A machine-learned model estimated all of the following values to approximate the stated functional; they are not calculations or measurements. Some random noise has been added.

For reference, the ML-estimated r2SCAN interfacial segregation energy for Ni at an interstitial site in the interfacial region of amorphous Nb2O5/Si(001) (remark: an idealized interface; a learned potential made the glass) is -1.22 eV.
For the interfacial dopant segregation energy for the S interstitial at the junction of CaSi (CrB type) and SiGe(001) (remark: an idealized interface), the ML-estimated r2SCAN value is -4.04 eV.
Question: For Se occupying one Si site at an interface site in the ReSi/Si(111) stack (remark: an idealized interface), what is the minimum segregation energy (interface minus semiconductor interior, at the most favourable site) in ML-estimated r2SCAN? Answer: -1.5 eV.
Estimated solute segregation energy (energy with the dopant at its preferred interface site less that with it in the semiconductor) for substitutional Al on the Si site at an interface site in the Tl/Si(001) stack (remark: an idealized interface) (ML-estimated r2SCAN): -1.2 eV.
Within the ML-estimated r2SCAN approximation, the bulk-to-interface transfer energy (dopant energy at the best interface site minus that in the semiconductor) for the Sn-on-Si substitution at the interface of Au on Si(111) (remark: an idealized interface) takes the value -0.9 eV.
Our ML-estimated r2SCAN estimate of the interfacial segregation energy (energy at the preferred interface site, taking the semiconductor interior as zero) for a single N atom replacing Si located at the Si(110)/ZrB12 (relaxed from COD 8100741) boundary (remark: an idealized interface) is -2.1 eV.
For alpha-FeSi2 on Si(001) with one S atom in place of a host Si atom at the interface (remark: an idealized interface), we find the ML-estimated r2SCAN best-site segregation energy to be -1.4 eV.
For substitutional Sb at the buried interface of ErBi-covered Si(110) (remark: an idealized interface), the ML-estimated r2SCAN minimum segregation energy (interface minus semiconductor interior, at the most favourable site) is -1.8 eV.
The table lists the ML-estimated r2SCAN energy of segregation (dopant at the optimal interface site minus dopant in the semiconductor) for a single S atom replacing Si at the interface that Si(001) forms with Pd3B (remark: an idealized interface) as -1.9 eV.
Going by ML-estimated r2SCAN, the segregation energy (dopant energy at the best interface site minus that inside the semiconductor) for Sb on a host lattice site at the boundary between Si(111) and a film of Li (bcc) (remark: an idealized interface) should be about -1.8 eV.
Applied to Be substituting for Si at the boundary between Si(111) and a film of HfIr3 (remark: an idealized interface), ML-estimated r2SCAN gives the interfacial segregation energy (energy at the preferred interface site, taking the semiconductor interior as zero) as -2.12 eV.
The ML-estimated r2SCAN prediction for the solute segregation energy (energy with the dopant at its preferred interface site less that with it in the semiconductor) of a single Ta interstitial placed at the NbGe2-on-Si(111) interface (remark: an idealized interface) is about -1.6 eV.
What does ML-estimated r2SCAN give for the interface segregation energy (lowest-energy interface site minus semiconductor bulk site) of Ge on a host lattice site at the junction of ZrGe2 and Si(001) (remark: an idealized interface)? 0.0 eV.
For a single Mg atom replacing Ge at the buried interface of YCu2-covered Ge(001) (remark: an idealized interface), the segregation energy per atom (most stable interface position minus a position inside the semiconductor) expected from ML-estimated r2SCAN is -2.2 eV.
For a single N interstitial at the boundary between Ge(001) and a film of Pt3Si (remark: an idealized interface), ML-estimated r2SCAN gives the dopant segregation energy (best interface site relative to the semiconductor interior, negative if the interface is preferred) as -2.1 eV.
